Surrogate-model predictions

We ran ML-r2SCAN+rVV10 on ML SnO/Cu (110) and found that its unrelaxed work of separation is 1.2 J/m².
We ran ML-r2SCAN+rVV10 on ML MoSi2N4/Ni (111) and found that its unrelaxed work of separation is 0.5 J/m².
We ran ML-r2SCAN+rVV10 on monolayer SnO on Ga(010) and found that its unrelaxed work of separation is 1.0 J/m².
When ML GaS/ZrSiSe is calculated with ML-r2SCAN+rVV10, the unrelaxed work of separation is 0.2 J/m².
We ran ML-r2SCAN+rVV10 on monolayer Bi2Te3 on ZrSiTe and found that its unrelaxed work of separation is 0.3 J/m².
We ran ML-r2SCAN+rVV10 on monolayer PbI2 on Mo(110) and found that its unrelaxed work of separation is 2.1 J/m².
When ML MoTe2/Re (0001) is calculated with ML-r2SCAN+rVV10, the unrelaxed work of separation is 1.4 J/m².
We ran ML-r2SCAN+rVV10 on monolayer PtTe2 on NiSi2(111) and found that its unrelaxed work of separation is 0.8 J/m².
We ran ML-r2SCAN+rVV10 on ML α-In2Se3 (octahedral In down)/NbS2 and found that its unrelaxed work of separation is 0.3 J/m².
We ran ML-r2SCAN+rVV10 on monolayer WSi2N4 on Ag(100) and found that its unrelaxed work of separation is 0.4 J/m².
We ran ML-r2SCAN+rVV10 on ML TiS3/Cr (110) and found that its unrelaxed work of separation is 5.5 J/m².
We ran ML-r2SCAN+rVV10 on ML GaS/NiSi2 (110) and found that its unrelaxed work of separation is 0.3 J/m².